Learned estimates of DFT results for materials that may not exist (not simulated directly):

Calculations on CaFe2Cu4O8 in C2/m with ML-r2SCAN+U yield an A$_U$ of 2.07.
Calculations on Li$_4$MgBe$_3$H$_{12}$N$_8$ in No. 14 with ML-r2SCAN yield an A$_U$ of 0.59.
With ML-r2SCAN, we obtain for Sr6Zn5Sn in Cmmm an A$_U$ of 0.36.
Calculations on GaSeF in No. 58 with ML-r2SCAN+rVV10 yield an A$_U$ of 1.87.
Calculations on Ag$_2$ScF$_6$ in No. 58 with ML-r2SCAN yield an A$_U$ of 4.4.
Calculations on RaSrTiO$_4$ in No. 107 with ML-r2SCAN yield an A$_U$ of 0.47.
Calculations on Mn$_3$In$_5$ in No. 65 with ML-r2SCAN yield an A$_U$ of 0.112.
With ML-r2SCAN+rVV10, we obtain for BeZnSnSe4 in I-4 an A$_U$ of 0.79.
With ML-r2SCAN, we obtain for Li$_2$Pt$_2$As in No. 71 an A$_U$ of 2.58.
Calculations on ScAg$_3$Se$_3$ in No. 148 with ML-r2SCAN yield an A$_U$ of 0.56.
With ML-r2SCAN, we obtain for SrScRh6B4 in Pmmm an A$_U$ of 0.172.
Calculations on BaIn3Al2 in P4/mmm with ML-r2SCAN yield an A$_U$ of 0.43.